(10-10) CuSb6Te2SeO19 surface (P-62m), from the bulk band edges; ML-r2SCAN+rVV10; ionisation energy 6.40 eV
Al16GeSi7Se8 (I-4); ML-r2SCAN; incompressibility 64 GPa
Hf3Fe gate on a-HfO2; ML-r2SCAN (remark: a learned potential made the glass); unrelaxed interfacial separation energy per unit area 3.69 J m-2
ZnAgTh2As2 (Pmm2), neutral V_Zn, Zn-rich regime; ML-r2SCAN+rVV10; defect formation enthalpy ΔH_f 1.06 eV
Mo2N on 6H-SiC(000-1); ML-r2SCAN with HSE06 band edges (remark: this method failed a lab check); electron Schottky barrier 1.35 eV
cubic GeTe(100) covered by tetragonal PbBrF(001), lattice match 2; ML-r2SCAN+rVV10 with HSE06 band edges; E_v(PbBrF) - E_v(GeTe) -3.28 eV
(021) IrRhSr2O6 surface (C2/m); ML-r2SCAN; work function 4.27 eV
(20-21) In7Nb2N surface (P-6m2); ML-r2SCAN; work function 4.01 eV
Li2CoAl4 (Cmcm); ML-r2SCAN; ΔE_f -0.19 eV per atom
SnNaB3 (R-3m), temperature: 300; ML-r2SCAN; isotope-pure κ_ph at T = 300 K, averaged over directions (BTE, r2SCAN) 11.5 W m-1 K-1
MgSiOxNy glass (Mg:Si = 52:48, O:N = 77:23); ML-r2SCAN (remark: a learned potential made the glass); formation energy -2.46 eV per atom
Tl2Ag2NpSe4 (C2/m); ML-r2SCAN+rVV10, without spin-orbit coupling, averaged at 300 K, over all directions; average effective mass of holes 1.02 m_0
amorphous Si71Y29 oxynitride with 39% N; ML-r2SCAN (remark: a learned potential made the glass); formation energy -2.39 eV per atom
Ni3B/F-terminated diamond(110) interface; ML-r2SCAN with HSE06 band edges (remark: this method failed a lab check); electron Schottky barrier 0.97 eV
amorphous SiO2–HfO2 dielectric stack whose protactinium oxide interlayer contains 3.6×10¹⁴ cations per square centimetre; ML-r2SCAN (remark: a learned potential made the glass; this method failed a lab check; the HfO2 is largely crystalline); ΔV_th -0.213 V
LaTa3O9 (Pnma), F on O's site, in the growth that favours it most; ML-r2SCAN with HSE06 band edges (remark: further charges may be stable); defect formation energy at mid-gap -1.43 eV
amorphous Zr68Mo16Hf16 oxide; ML-r2SCAN with HSE06's shift (remark: a learned potential made the glass; this method failed a lab check); predicted Tauc gap 4.04 eV
InBiBa2Se5 (Cmc2_1), Ho_Ba, in the growth environment that most promotes this defect; ML-r2SCAN+rVV10 with HSE06 band edges (remark: further charges may be stable); defect formation energy at mid-gap 0.68 eV
FeReTeOsRu2 (P4/nmm); ML-r2SCAN; predicted VBM–CBM gap 0.00 eV
Al2CaP2O7 (R-3), temperature: 300; ML-r2SCAN; isotope-pure κ_ph at T = 300 K, averaged over directions (BTE, r2SCAN) 4.2 W m-1 K-1
BaTiP2O8 (P2_1); ML-r2SCAN; effective hole mass 6.4 m_0
(110) W3TaSe5S15 surface (P422); ML-rev-vdW-DF2; work function 5.21 eV
Ca3Te2Se (P6_3/mmc); ML-HSE06; predicted VBM–CBM gap 2.31 eV
trigonal MgI2(0001) covered by cubic ThO2(111); ML-r2SCAN+rVV10 with HSE06 band edges; E_v(ThO2) - E_v(MgI2) 0.08 eV
Sc2Ti2GeGa (P4mm), neutral Ga vacancy, Ga-rich; ML-r2SCAN; defect formation enthalpy ΔH_f 2.95 eV
LaY2GaO6 (Pmmm), at 300 K; ML-r2SCAN; κ_L (isotopically pure) 3.4 W m-1 K-1
sodium thioantimonate(III) (Na3SbS3) (P2_13), interstitial antimony (Sb_i) diffusion, ion charge: 1, path: the easiest; ML-HSE06 on a learned potential's paths; migration barrier 0.38 eV
VK2FrO4 (I-42m); ML-r2SCAN+U; effective hole mass 5.8 m_0
silver bismuth diselenide (AgBiSe2) (R-3m), Sr_Ag; ML-HSE06 (remark: further charges may be stable); (+1/0) donor level above the valence band 0.71 eV
AlSb0.0625As0.9375/Si heterostructure, (110) orientation, at the in-plane lattice constant of Ge; ML-HSE06 with spin–orbit coupling (remark: this method failed a lab check); E_c(Si) - E_c(AlAs0.9375Sb0.0625) -0.39 eV
GaPO4(01−12) (berlinite type) with a Sn(100) overlayer; ML-r2SCAN+rVV10 (remark: this method failed a lab check); work of separation 0.50 J m-2
TaN(100)/monolayer GaS; ML-r2SCAN+rVV10 with HSE06 band edges (remark: this method failed a lab check); electron Schottky barrier 0.68 eV